Machine-learning estimates, not calculations

Q: What does ML-predicted HSE06 give for an empty Al lattice site next to a single Al vacancy in α-Al2O3 in R-3c?
A: The association energy for v_Al(-1) + v_Al(-1) → v_Al–v_Al(-2) is 1.07 eV.

Q: What does estimated HSE06 give for interstitially diffusing Ni, q = +1 in In2O3 in Ia-3 (bixbyite)?
A: The activation energy for migration is 0.72 eV.

Q: What does surrogate HSE06 give for the Be-on-Hf substitution and the W-on-Hf substitution on neighbouring sites in HfO2 in Pca21?
A: The binding energy (positive if they attract) (Be_Hf(-2) + W_Hf(-4) → Be_Hf–W_Hf(-6)) is -0.74 eV.

Q: What does ML-predicted HSE06 give for a Hf_Si substitution beside boron substituting for silicon in orthorhombic Si2N2O (remark: shallow levels aren't counted)?
A: The transition level above valence band (-1/-3) is 6.43 eV.

Task: estimate the estimated HSE06 result for Te on Si's site next to interstitial Na in 3C-SiC in F-43m.
Answer: binding energy for E_F pinned at mid-gap -0.95 eV

Q: What does estimated r2SCAN give for Be(i)(0) in GaSb (zinc-blende)?
A: The diffusion barrier is 0.71 eV.

Q: What does surrogate r2SCAN give for Pt on interstitial sites with charge +1 in Ga2O3 in C2/m (β-phase)?
A: The migration barrier is 0.57 eV.

Task: estimate the ML-predicted HSE06 result for the C_Zr-Cu_i pair in HfZrO4 in Pc (an ordered alloy).
Answer: binding energy (positive if they attract) (C_Zr(-2) + Cu_i(-1) → C_Zr–Cu_i(-3)) 2.65 eV

Task: estimate the ML-predicted HSE06 result for B on Mg's site next to O on Mg's site in MgO in Fm-3m (remark: shallow levels aren't counted).
Answer: (+3/+2) level measured from the valence band maximum 1.77 eV

Task: estimate the surrogate HSE06 result for an extra O atom between lattice sites adjacent to Y on the Zr sublattice in monoclinic ZrO2 in P21/c (remark: shallow levels aren't counted).
Answer: transition level for +2/+1 relative to the VBM 0.43 eV

Task: estimate the ML-estimated r2SCAN result for the +2 state of Cr in interstitial configuration in TiO2 (anatase).
Answer: rate-limiting migration barrier 0.91 eV

Q: What does surrogate HSE06 give for the complex formed by a substitutional vanadium impurity and a Cl interstitial defect in diamond cubic elemental silicon in Fd-3m?
A: The association energy (positive = bound) for (vanadium_Si–Cl_i)[0] from vanadium_Si[−] + Cl_i[+] is 1.47 eV.

Q: What does ML-r2SCAN give for Ni in interstitial configuration [+1] in AlAs (zinc-blende)?
A: The migration energy is 0.38 eV.

Q: What does ML-HSE06 give for gallium migration by the interstitial mechanism in Cu2O in Pn-3m (cuprite, charge +3)?
A: The activation energy for migration is 0.52 eV.

Task: estimate the surrogate r2SCAN result for the +4 state of Ge interstitial in rhombohedral LiTaO3.
Answer: migration enthalpy 2.27 eV

Task: estimate the ML-estimated HSE06 result for the N_O-Cl_i pair in bixbyite Sc2O3 (remark: shallow levels aren't counted).
Answer: transition level above valence band (0/-1) 3.85 eV